K3RbZr2B4O12 (space group P21/m), at 300 K; ML-r2SCAN meta-GGA; κ_lat without phonon-isotope scattering 1.2 W m-1 K-1
monoclinic Zn2WO4(SO3) (space group P21); ML-r2SCAN meta-GGA; κL (avg., isotopically pure, 300 K, r2SCAN-BTE) 1.0 W m-1 K-1
trigonal KHg2AlTe4 (space group P3121); ML-r2SCAN meta-GGA; κL (avg., isotopically pure, 300 K, r2SCAN-BTE) 0.3 W m-1 K-1
Tl2NaGa3Al4S12 (space group P21), temperature: 300; ML-r2SCAN meta-GGA; κL (avg., isotopically pure, 300 K, r2SCAN-BTE) 0.5 W m-1 K-1
Ag2ZnGeTeS3 (space group P2/m); ML-r2SCAN meta-GGA; κL (avg., isotopically pure, 300 K, r2SCAN-BTE) 0.7 W m-1 K-1
trigonal Al8P6Te3 (space group P3m1); ML-r2SCAN+rVV10; κL (avg., isotopically pure, 300 K, r2SCAN-BTE) 16 W m-1 K-1
orthorhombic ReB3O8 (space group Amm2), temperature: 300; ML-r2SCAN meta-GGA; κL (avg., isotopically pure, 300 K, r2SCAN-BTE) 4 W m-1 K-1
tetragonal NiCd3S4 (space group I-42m), 300 K; ML-r2SCAN+rVV10; κ_lat without phonon-isotope scattering 7 W m-1 K-1
rhombohedral RbLuO2 (space group R-3m), 300 K; ML-r2SCAN meta-GGA; κ_lat without phonon-isotope scattering 9 W m-1 K-1
monoclinic Ag8Al8SeS15 (space group C2), temperature: 300; ML-r2SCAN meta-GGA; κL (avg., isotopically pure, 300 K, r2SCAN-BTE) 0.7 W m-1 K-1
triclinic LiTlIn2Te3S (space group P1); ML-r2SCAN+rVV10; κL (avg., isotopically pure, 300 K, r2SCAN-BTE) 0.5 W m-1 K-1
cubic LiZrNiIn (space group F-43m), temperature: 300; ML-r2SCAN meta-GGA; κL (avg., isotopically pure, 300 K, r2SCAN-BTE) 13 W m-1 K-1
triclinic C15H12ClN3O (space group P-1), 300 K; ML-r2SCAN meta-GGA; κ_lat without phonon-isotope scattering 1.6 W m-1 K-1
monoclinic La3ONTe2 (space group C2/m), 300 K; ML-r2SCAN meta-GGA; κ_lat without phonon-isotope scattering 2.2 W m-1 K-1
monoclinic CaSeO4 (calcium selenate) (space group P21/c), 300 K; ML-r2SCAN meta-GGA; κ_lat without phonon-isotope scattering 1.6 W m-1 K-1
monoclinic Ba2ZnCdSb2F2 (space group Cc), 300 K; ML-r2SCAN meta-GGA; κ_lat without phonon-isotope scattering 1.6 W m-1 K-1